Machine-learning estimates, not calculations

1. trigonal SiO₂ (P3₂21, #154), tellurium hopping between interstitial positions, α-quartz, neutral: surrogate DFT (r2SCAN) migration barrier 0.58 eV
2. AlAs, migration of the Ga_Al–Vac_Al pair, -3 charge state: surrogate DFT (r2SCAN) migration barrier 1.93 eV
3. ZnS (F-43m), Sc migration by the vacancy mechanism, zinc-blende, on Zn's site, paired with a vacancy of Zn, charge -1: estimated hybrid DFT (HSE06) migration barrier 1.41 eV
4. hexagonal SiC (P6₃mc, #186), vacancy-mediated vanadium diffusion on the carbon sublattice, 4H, +2 charge state: estimated DFT (r2SCAN) migration barrier 5.07 eV
5. InP (F-43m), Ga migration by the vacancy mechanism, zinc-blende, on P's site, paired with a vacancy of P, charge +3: ML-predicted DFT (r2SCAN) migration barrier 2.07 eV
6. ZrO2 (P21/c), As migration by the vacancy mechanism, monoclinic, on O's site, paired with a vacancy of O, charge +1: ML-predicted hybrid DFT (HSE06) migration barrier 2.63 eV
7. tetragonal TiO₂ (I4₁/amd, #141), fluorine hopping between interstitial positions, anatase, -1 charge state: ML-predicted hybrid DFT (HSE06) migration barrier 0.53 eV
8. cubic In₂O₃ (Ia-3, #206), tungsten hopping between interstitial positions, bixbyite, +2 charge state: surrogate hybrid DFT (HSE06) migration barrier 1.92 eV